Surrogate-model predictions

* GaP (space group F-43m), interstitial Ta atoms, q = 0, zinc-blende: surrogate r2SCAN kinetic barrier to long-range diffusion 1.61 eV
* monoclinic ZrO2, Cl on O's site next to interstitial Fe: surrogate HSE06 (remark: shallow levels aren't counted) E_C − ε(+4/+3) 3.79 eV
* zinc-blende BAs, Sr substituting for B in the first coordination shell of a vacancy on the B sublattice: ML-HSE06 complex binding energy with E_F at the conduction band's bottom 0.39 eV
* InGaZnO4 (space group P2/m), single Mn atom replacing Zn directly beside As at a site normally held by In, an ordered alloy: estimated HSE06 (remark: shallow levels aren't counted) +2/+1 level relative to the VBM 2.43 eV
* ZnTe (space group F-43m), P on Te's site next to interstitial vanadium (V, which isn't a vacancy): ML-predicted HSE06 (remark: shallow levels aren't counted) (+/0) defect level below the bottom of the conduction band 1.49 eV
* bulk 2H-WS2, interstitial Co atom next to a single W vacancy: surrogate HSE06 (remark: shallow levels aren't counted) location of ε(-1/-2) above the valence band edge 0.96 eV
* Al2O3 (space group R-3c), vacancy-mediated Br_O (V_O partner) in the +3 charge state, corundum: ML-predicted HSE06 hopping barrier for long-range diffusion 2.43 eV
* zinc-blende AlAs, mobile interstitial N in charge state +1: ML-estimated HSE06 hopping barrier for long-range diffusion 1.63 eV
* C (space group Fd-3m), nearest-neighbour pair of the Fe_C substitutional defect and a single Ge atom replacing C: estimated HSE06 fixed-charge binding energy (q = -1) -0.95 eV
* B4 ZnO, C substituting for Zn next to a Hf atom occupying a Zn site: ML-HSE06 pair binding energy for a Fermi level at the conduction band's bottom 1.1 eV
* monoclinic HfO2, P atom occupying a Hf site paired with S substituting for O: surrogate HSE06 binding energy (attraction positive) for P_Hf(+1) + S_O(+6) → P_Hf–S_O(+7) 0.76 eV
* cubic GaAs, C at a Ga site paired with Se on the As site: ML-HSE06 (remark: shallow levels aren't counted) E(+2/0) − E_VBM 0.57 eV
* 4H-SiC, complex of substitutional Cl on the C sublattice and S at a C site: surrogate HSE06 (remark: shallow levels aren't counted) E_C − ε(+3/+1) 1.27 eV
* wurtzite GaN, nearest-neighbour pair of the Sr-on-Ga substitution and Sn on the Ga sublattice: surrogate HSE06 energy released by the reaction Sn_Ga(+1) + Sr_Ga(0) → Sn_Ga–Sr_Ga(+1) 0.13 eV
* wurtzite BeO, Pd on interstitial sites with charge 0: ML-predicted r2SCAN energy barrier for diffusion (excluding formation) 0.76 eV
* Cu2O (space group Pn-3m), Mn migration by the interstitial mechanism, cuprite, charge +1: ML-estimated r2SCAN migration barrier 0.34 eV
* rutile GeO2 (space group P42/mnm), Fe on Ge's site next to In on Ge's site: estimated HSE06 complex binding energy for total charge -1 0.24 eV
* hexagonal BN, Ag_B-In_B pair: ML-predicted HSE06 binding energy in the neutral charge state 1.1 eV
* SnO2, Pd_int carrying total charge 0, rutile: ML-estimated HSE06 rate-limiting migration barrier 0.31 eV
* zinc-blende ZnSe, -2 state of diffusing Ge interstitials: ML-r2SCAN kinetic barrier to long-range diffusion 1 eV
* α-quartz SiO2, substitutional Ca on the Si site and an extra Na atom between lattice sites on neighbouring sites: estimated HSE06 neutral-state association energy 6.92 eV
* 2H-AlN, Ca on Al's site next to Sn on Al's site: estimated HSE06 (remark: shallow levels aren't counted) transition level above valence band (+1/0) 0.66 eV
* diamond-cubic Ge (space group Fd-3m), interstitial O paired with interstitial O: ML-estimated HSE06 binding energy (positive if they attract) (between neutral defects) 0.6 eV
* ZnS (space group F-43m), migration of interstitial W, zinc-blende, charge +3: ML-HSE06 energy barrier for diffusion (excluding formation) 1.44 eV
* bixbyite In2O3, complex of Be at an In site and Zr substituting for In: ML-estimated HSE06 complex binding energy with E_F at mid-gap 0.52 eV
* diamond cubic Si, Al_Si-Au_Si complex: ML-estimated HSE06 (remark: shallow levels aren't counted) transition level below conduction band (0/-1) 0.53 eV
* β-Si3N4, Si_N-Li_i pair: ML-predicted HSE06 fixed-charge binding energy (q = +2) -0.54 eV
* β-Ga2O3, Zn occupying one Ga site and a single O atom replacing Ga on neighbouring sites: surrogate HSE06 binding energy (positive if they attract) (O_Ga(+1) + Zn_Ga(-1) → O_Ga–Zn_Ga(0)) 0.8 eV
* zincblende indium phosphide (space group #216), vanadium interstitial defect neighboring a Zn substitutional on In: ML-predicted HSE06 (remark: shallow levels aren't counted) (1+/2+) charge transition level above the VBM 0.74 eV
* Hf0.5Zr0.5O2 in hafnia's polar orthorhombic form, with Hf and Zr in alternate (001) planes, C replacing an O atom beside As replacing a Hf atom: ML-predicted HSE06 (remark: shallow levels aren't counted) transition level above valence band (+3/-1) 3.08 eV
* LiTaO3, diffusing As interstitials [+3], rhombohedral: ML-estimated r2SCAN rate-limiting migration barrier 1.89 eV
* rutile TiO2, In on Ti's site next to In on Ti's site: ML-HSE06 binding energy associated with In_Ti(0) + In_Ti(0) → In_Ti–In_Ti(0) 0.52 eV